Learned estimates of DFT results for materials that may not exist:

Crystal; Symmetry; Functional; DFT (RPBE) adsorption energy for N* [eV]
YHf3N4(20-1) surface; C2/m, No. 12; ML-RPBE; 0.51